## Ni(001) on BaO(001) (rock salt structure)
ML-r²SCAN+rVV10 with HSE06 band edges results
barrier height ΦBn: 1.14 eV

## Sn-terminated CaSnO3 (010)/Pt3Sn (111) interface
ML-r²SCAN+rVV10 with HSE06 band edges results
barrier height ΦBn: 1.89 eV

## amorphous Ta0.71La0.29O2.21
ML-r²SCAN with HSE06's shift results
remark: a learned potential made the glass; this method failed a lab check
estimated optical band gap Eg from the Tauc plot: 4.87 eV

## KGeAl3O7 (Pna21)
ML-r²SCAN results
estimated Eg: 4.79 eV

## NbFeO4 (P3m1)
ML-HSE06, on the structure from r²SCAN+rVV10 results
optical dielectric constant ε∞ calculated with HSE06: 5.20

## Ti (10-11)–1L ZrSe2 interface
ML-r²SCAN+rVV10 results
rigid work of separation: 2.79 J/m²

## Th2Y7C3N3F6 (P2/m), (11-1) slab
ML-GGA-PBEsol results
workfunction: 2.33 eV

## C5H11O6P (P-1)
ML-r²SCAN+rVV10 results
bulk elastic modulus: 16.1 GPa

## ZnCdO2 (P3m1)
ML-HSE06 results
clamped-ion dielectric permittivity ε(∞): 4.47

## SiSc2FeTe2 (R-3m)
ML-r²SCAN+rVV10, quasi-harmonic to first order results
average linear CTE at 300 K (r2SCAN): 12.2 ×10⁻⁶ K⁻¹

## amorphous Sc0.44Ga0.35Si0.11Zr0.1O1.605
ML-r²SCAN results
remark: a learned potential made the glass
static dielectric constant ε0: 15.0

## Cu4Sc3Si4 (Immm)
ML-r²SCAN results
free-carrier plasma frequency: 3.16 eV

## Ba3GeTe5 (I4/mcm)
ML-r²SCAN+rVV10 results
mh: 0.53 m₀

## BaXeF8 (P422)
ML-r²SCAN+rVV10 results
heat of formation: -1.82 eV/atom

## ZrNiBaSe3 (Cmcm)
ML-HSE06 results
estimated Eg: 0.04 eV

## amorphous Y0.45Si0.35La0.2O1.675
ML-r²SCAN with HSE06's shift results
remark: a learned potential made the glass; this method failed a lab check
estimated optical band gap Eg from the Tauc plot: 5.97 eV